Estimated by a model fitted to DFT

Crystal; Space group; Case; Functional; Migration barrier [eV]
SiC; P63mc; Ca migration by the interstitial mechanism, 4H, charge +2; ML-estimated DFT (r2SCAN); 2.31